ML estimates for materials that may not exist:

ML-DFT-r2SCAN run on SrC2O2N2 (R3c) finished: volume = 11.9 Å³/atom
ML-DFT-r2SCAN run on Y2CuSn4 (Amm2) finished: volume = 24.4 Å³/atom